Machine-learning estimates for real and hypothetical materials:

Bi (01-12)/ML α-In2Se3 (tetrahedral In down)
functional: ML-r²SCAN+rVV10 with HSE06 band edges
remark: this method failed a lab check
E_c − E_F at the interface: 0.29 eV

Zn (0001)/ML Sb2Te3
functional: ML-r²SCAN+rVV10 with HSE06 band edges
remark: this method failed a lab check
E_c − E_F at the interface: -0.18 eV

monolayer MoSSe (Se side down) on NbS2
functional: ML-r²SCAN+rVV10 with HSE06 band edges
remark: this method failed a lab check
E_c − E_F at the interface: 1.84 eV

Al (110)/ML SnSe
functional: ML-r²SCAN+rVV10 with HSE06 band edges
remark: this method failed a lab check
E_c − E_F at the interface: 0.58 eV

NbSe2/ML BiOI
functional: ML-r²SCAN+rVV10 with HSE06 band edges
remark: this method failed a lab check
E_c − E_F at the interface: 0.89 eV

TiTe2/ML SnS
functional: ML-r²SCAN+rVV10 with HSE06 band edges
remark: this method failed a lab check
E_c − E_F at the interface: 1.72 eV

Al (111)/ML WSSe (S side down)
functional: ML-r²SCAN+rVV10 with HSE06 band edges
remark: this method failed a lab check
E_c − E_F at the interface: 0.38 eV

Pb (111)/ML TiS3
functional: ML-r²SCAN+rVV10 with HSE06 band edges
remark: this method failed a lab check
E_c − E_F at the interface: 0.19 eV

1T-TaSe2/ML SnS
functional: ML-r²SCAN+rVV10 with HSE06 band edges
remark: this method failed a lab check
E_c − E_F at the interface: 1.73 eV

Bi (0001)/ML GaS
functional: ML-r²SCAN+rVV10 with HSE06 band edges
remark: this method failed a lab check
E_c − E_F at the interface: 0.48 eV

1T-TaSe2/ML MoSe2
functional: ML-r²SCAN+rVV10 with HSE06 band edges
remark: this method failed a lab check
E_c − E_F at the interface: 1.13 eV

monolayer MoSSe (Se side down) on Al(111)
functional: ML-r²SCAN+rVV10 with HSE06 band edges
remark: this method failed a lab check
E_c − E_F at the interface: 0.68 eV